Rough figures, taken from calculations and perturbed at random

| Crystal | Symmetry | Case | Functional | Remark | Result |
|---|---|---|---|---|---|
| molybdenite (MoS2) | P63/mmc | carbon–tantalum defect pair (CS–TaMo) | approximate hybrid DFT (HSE06) | - | binding energy (neutral pair from neutral constituents, energy released on pairing) 0.55 eV |
| α-quartz SiO2 | - | tin–vacancy defect pair (SnSi–VSi) | approximate hybrid DFT (HSE06) | Sn_Si–v_Si(-4) may not be converged; Sn_Si–v_Si can rearrange into a lower defect; v_Si(-4) may not be converged | binding energy (Sn_Si[0] + V_Si[4-] → (Sn_Si–V_Si)[4-], energy released on pairing) 1.87 eV |
| β-Ga2O3 | C2/m | tin–vacancy defect pair (SnGa–VO) | approximate hybrid DFT (HSE06) | Sn_Ga–v_O(+3) has rearranged away from the named sites | charge-state transition level (3+/+) under the CBM 1.45 eV |
| cubic Y2O3 | Ia-3 | Ca on Y's site next to N on O's site | approximate hybrid DFT (HSE06) | - | binding energy (Ca_Y[-] + N_O[4+] → (Ca_Y–N_O)[3+], energy released on pairing) 1.72 eV |
| HfO2 | Pca21 | Al on Hf's site next to Ta on Hf's site | approximate hybrid DFT (HSE06) | some electrons of Al_Hf–Ta_Hf(-4) may be the host's own; Al_Hf–Ta_Hf(-4) may not be converged; some electrons of Ta_Hf(-3) may be the host's own | binding energy (Al_Hf[-] + Ta_Hf[3-] → (Al_Hf–Ta_Hf)[4-], energy released on pairing) -0.27 eV |
| α-GaN | - | cadmium–vacancy defect pair (CdGa–VGa) | approximate hybrid DFT (HSE06) | Cd_Ga–v_Ga can rearrange into a lower defect | binding energy (Cd_Ga[-] + V_Ga[2-] → (Cd_Ga–V_Ga)[3-], energy released on pairing) -0.71 eV |
| Al2O3 | C2/m | In migration by the vacancy mechanism, θ-phase, on Al's site, paired with a vacancy of Al, charge -3 | approximate hybrid DFT (HSE06) | - | barrier to migration in the [0 1 0] direction 2.92 eV |
| ordered crystalline InGaZnO4 | - | interstitial silver (Ag_i) diffusion, +1 charge state | approximate hybrid DFT (HSE06) | - | barrier to migration in the [0 1 0] direction 0.26 eV |
| rutile GeO2 | P42/mnm | F on O's site next to Sb on Ge's site | approximate hybrid DFT (HSE06) | - | binding energy (F_O[+] + Sb_Ge[+] + 2 e⁻ → (F_O–Sb_Ge)[0], energy released on pairing) -0.04 eV |
| monoclinic ZrO2 | - | gallium–titanium defect pair (GaZr–TiZr) | approximate hybrid DFT (HSE06) | - | charge-state transition level (0/-) referenced to the VBM 0.68 eV |
| HfZrO4 | Pc | tantalum–vacancy defect pair (TaHf–VHf), atomically ordered alloy | approximate hybrid DFT (HSE06) | the host may rearrange around Ta_Hf–v_Hf(0); the host may rearrange around v_Hf(-1); v_Hf can rearrange into a lower defect | binding energy (Ta_Hf[+] + V_Hf[-] → (Ta_Hf–V_Hf)[0], energy released on pairing) 0.84 eV |
| 3C-SiC | F-43m | carbon–oxygen defect pair (CSi–OC) | approximate hybrid DFT (HSE06) | - | binding energy (C_Si[0] + O_C[2+] → (C_Si–O_C)[2+], energy released on pairing) 1.23 eV |